## SrAg9In2 (space group R-3m, no. 166), neutral In monovacancy (V_In), In-rich conditions
ML-r2SCAN results
defect formation energy: 0.97 eV

## MgHf3N (space group Pm-3m), neutral N vacancy, N-rich
ML-r2SCAN results
defect formation energy: 4.20 eV

## Mg2BeO3 (space group Pmn2_1, no. 31), neutral Be monovacancy (V_Be), Be-rich conditions
ML-r2SCAN results
defect formation energy: 8.43 eV

## Mg2B2N (space group R-3m), neutral N vacancy, N-rich
ML-r2SCAN results
defect formation energy: 3.78 eV

## SrLiZnTe2 (space group Cmc2_1, no. 36), neutral Te monovacancy (V_Te), Te-rich conditions
ML-r2SCAN+rVV10 results
defect formation energy: 3.09 eV

## InNb4S8 (space group F-43m, no. 216), neutral Nb monovacancy (V_Nb), Nb-rich conditions
ML-r2SCAN results
defect formation energy: 3.25 eV

## GaAlP2 (space group P3m1), neutral Al vacancy, Al-rich
ML-r2SCAN+rVV10 results
defect formation energy: 5.43 eV

## Ho3TiMo5Pd9Pt2 (space group Immm, no. 71), neutral Pt monovacancy (V_Pt), Pt-rich conditions
ML-r2SCAN results
defect formation energy: 2.74 eV

## ordered In2.5Ga0.5Sn (space group Pbam, no. 55), neutral In monovacancy (V_In), In-rich conditions
ML-r2SCAN results
defect formation energy: 0.06 eV

## Sc2AlN3 (space group Cmc2_1, no. 36), neutral N monovacancy (V_N), N-rich conditions
ML-r2SCAN+rVV10 results
defect formation energy: 4.30 eV

## IrSbAs (space group Pmn21), neutral Sb vacancy, Sb-rich
ML-r2SCAN+rVV10 results
defect formation energy: 3.53 eV

## Al2CmN3 (space group Cmc21), neutral N vacancy, N-rich
ML-r2SCAN results
defect formation energy: 4.36 eV

## Li2CuPS4 (space group Pm, no. 6), neutral Li monovacancy (V_Li), Li-rich conditions
ML-r2SCAN+rVV10 results
defect formation energy: 2.79 eV

## CdMnSiO5 (space group C2/c, no. 15), neutral O monovacancy (V_O), O-rich conditions
ML-r2SCAN results
defect formation energy: 2.51 eV

## Sc5Mg3C8 (space group R-3m), neutral C vacancy, C-rich
ML-r2SCAN results
defect formation energy: 0.43 eV

## InP (space group P6_3mc, no. 186), neutral P monovacancy (V_P), P-rich conditions
ML-r2SCAN+rVV10 results
defect formation energy: 3.12 eV

## CoN (space group Pnma), neutral Co vacancy, Co-rich
ML-r2SCAN results
defect formation energy: 1.18 eV

## Pb2As3O6Cl (space group Pnma, no. 62), neutral O monovacancy (V_O), O-rich conditions
ML-r2SCAN results
defect formation energy: 3.19 eV

## TaNiB (space group Pnma, no. 62), neutral Ni monovacancy (V_Ni), Ni-rich conditions
ML-r2SCAN results
defect formation energy: 2.45 eV

## RbGd(NH2)4 (space group C2/c, no. 15), neutral Rb monovacancy (V_Rb), Rb-rich conditions
ML-r2SCAN results
defect formation energy: 3.10 eV

## K4V(CN)6 (space group P2_1/c, no. 14), neutral N monovacancy (v_N), N-rich conditions
ML-r2SCAN results
defect formation energy: 2.67 eV

## CuO (space group Pmmn, no. 59), neutral Cu monovacancy (V_Cu), Cu-rich conditions
ML-r2SCAN+rVV10 results
defect formation energy: 1.90 eV

## GeNiS2 (space group P6_3/mmc, no. 194), neutral Ge monovacancy (V_Ge), Ge-rich conditions
ML-r2SCAN results
defect formation energy: 0.86 eV

## Zn3Ga2O6 (space group R3, no. 146), neutral O monovacancy (V_O), O-rich conditions
ML-r2SCAN+rVV10 results
defect formation energy: 4.04 eV

## GaAl3As4 (space group P-43m), neutral Al vacancy, Al-rich
ML-r2SCAN results
defect formation energy: 4.60 eV

## LaNSi (space group I4_1md, no. 109), neutral N monovacancy (V_N), N-rich conditions
ML-r2SCAN results
defect formation energy: 2.48 eV

## Pd9Pb (space group P4/mmm, no. 123), neutral Pd monovacancy (V_Pd), Pd-rich conditions
ML-r2SCAN results
defect formation energy: 0.57 eV

## V5AcS5 (space group C2/m), neutral V vacancy, V-rich
ML-r2SCAN results
defect formation energy: 0.82 eV

## Fe2Pt3Ag (space group P4/mmm, no. 123), neutral Pt monovacancy (V_Pt), Pt-rich conditions
ML-r2SCAN results
defect formation energy: 1.70 eV

## CoSb (space group Pm-3m, no. 221), neutral Co monovacancy (V_Co), Co-rich conditions
ML-r2SCAN results
defect formation energy: -0.56 eV

## Ti2InHgSe2S2 (space group P6_3/mmc, no. 194), neutral Hg monovacancy (V_Hg), Hg-rich conditions
ML-r2SCAN results
defect formation energy: 0.41 eV

## K2MgSnTe4 (space group I-42m, no. 121), neutral Sn monovacancy (V_Sn), Sn-rich conditions
ML-r2SCAN+rVV10 results
defect formation energy: 2.93 eV